Predictions of a model fitted to DFT (not simulated directly)

[ML-r²SCAN] Pt₃Ag (Pm3̄m, cubic): shear modulus = 65 GPa